A fitted model's guesses for possibly hypothetical materials.

[ML-DFT-HSE06] Ac₃Na₄PuS₈ (space group R-3m): estimated minimum vertical gap between the valence and conduction bands = 2.76 eV